{"compound": "(20-1)-oriented YVO3 surface", "space_group": "#12", "method": "ML-DFT (r2SCAN)", "ionization potential [eV]": 3.60}
{"compound": "(101)-oriented Ba3LaHfTaO9 surface", "space_group": "#14", "method": "ML-DFT (r2SCAN)", "ionization potential [eV]": 4.29}
{"compound": "ErHTe", "space_group": "P-6m2", "system": "(11-22) surface", "method": "ML-DFT (r2SCAN)", "remark": "4f levels left out", "ionization potential [eV]": 4.69}
{"compound": "Ga8GeAs6Te", "space_group": "F-43m", "system": "(100) surface", "method": "ML-DFT (r2SCAN)", "ionization potential [eV]": 4.90}
{"compound": "Cu2CoGeSe4", "space_group": "I-4", "system": "(110) surface", "method": "ML-DFT (r2SCAN)", "ionization potential [eV]": 5.41}
{"compound": "(11-1)-oriented Gd3Cr8Bi3Te4O29 surface", "space_group": "#15", "method": "ML-DFT (r2SCAN)", "ionization potential [eV]": 5.11}
{"compound": "(001)-oriented Lu5Si9N17 surface", "space_group": "#111", "method": "ML-DFT (r2SCAN)", "ionization potential [eV]": 3.69}
{"compound": "(10-11)-oriented Ca3CuF6 surface", "space_group": "#148", "method": "ML-r2SCAN+U+rVV10", "ionization potential [eV]": 3.72}
{"compound": "(11-3)-oriented Na3Er2AuS6 surface", "space_group": "#12", "method": "ML-DFT (r2SCAN)", "remark": "4f levels left out", "ionization potential [eV]": 5.44}
{"compound": "(001)-oriented Ba2Ca2Sb2O surface", "space_group": "#139", "method": "ML-DFT (r2SCAN)", "ionization potential [eV]": 2.67}
{"compound": "(111)-oriented Zn4TeSe3 surface", "space_group": "#215", "method": "ML-r2SCAN+rVV10", "ionization potential [eV]": 5.62}
{"compound": "(001)-oriented Cs2Ni5Sc2V2O14 surface", "space_group": "#2", "method": "ML-r2SCAN+U+rVV10", "ionization potential [eV]": 3.15}
{"compound": "(01-12)-oriented Y3PS3 surface", "space_group": "#161", "method": "ML-DFT (r2SCAN)", "ionization potential [eV]": 4.89}
{"compound": "Ga3AlN4", "space_group": "P3m1", "system": "(11-20) surface", "method": "ML-DFT (LDA)", "ionization potential [eV]": 5.90}
{"compound": "(10-1)-oriented Sc2SiO5 surface", "space_group": "#15", "method": "ML-DFT (r2SCAN)", "ionization potential [eV]": 7.56}
{"compound": "CaGeO3", "space_group": "C2/m", "system": "(001) surface", "method": "ML-DFT (PBEsol)", "ionization potential [eV]": 5.49}
{"compound": "Ca2SeBr2", "space_group": "P-3m1", "system": "(11-21) surface", "method": "ML-DFT (r2SCAN)", "ionization potential [eV]": 5.94}
{"compound": "(100)-oriented Sr3MoO6 surface", "space_group": "#14", "method": "ML-DFT (r2SCAN)", "ionization potential [eV]": 4.99}
{"compound": "(110)-oriented C8H7BrO3 surface", "space_group": "#15", "method": "ML-r2SCAN+rVV10", "ionization potential [eV]": 5.86}
{"compound": "(10-11)-oriented CaBeO2 surface", "space_group": "#152", "method": "ML-r2SCAN+U+rVV10", "ionization potential [eV]": 5.05}
{"compound": "(104)-oriented ScSeF surface", "space_group": "#11", "method": "ML-r2SCAN+rVV10", "ionization potential [eV]": 6.00}
{"compound": "(11-21)-oriented VZr2O6 surface", "space_group": "#144", "method": "ML-r2SCAN+U+rVV10", "ionization potential [eV]": 5.54}
{"compound": "(10-14)-oriented CaGe(CO3)2 surface", "space_group": "#148", "method": "ML-r2SCAN+U", "ionization potential [eV]": 6.22}
{"compound": "(116)-oriented Be4Sb2S surface", "space_group": "#137", "method": "ML-r2SCAN+rVV10", "ionization potential [eV]": 4.73}